According to an ML model of a dielectric-dependent hybrid with spin–orbit coupling, the LaScO3–PbZrO3 heterointerface (substrate: SrZr0.25Sn0.75O3(001)) (remark: this method failed a lab check) has an electron barrier from the first layer into the second of -1.9 eV. At the ML model of a dielectric-dependent hybrid with spin–orbit coupling level, the BiGaO3–BaHfxGe1−xO3 (x = 0.25) heterointerface (substrate: Ba0.5Sr0.5TiO3(001)) (remark: this method failed a lab check) shows an electron barrier from the first layer into the second of -0.4 eV. According to an ML model of a dielectric-dependent hybrid with spin–orbit coupling, PbTiO3/KTa0.75Nb0.25O3 on NaNbO3(001) (remark: this method failed a lab check) has an electron barrier from the first layer into the second of -0.2 eV. At the ML model of a dielectric-dependent hybrid with spin–orbit coupling level, the Ba0.5Pb0.5Zr0.5Sn0.5O3–SrHfO3 heterointerface (substrate: PbSnO3(001)) (remark: this method failed a lab check) shows an electron barrier from the first layer into the second of 1.3 eV.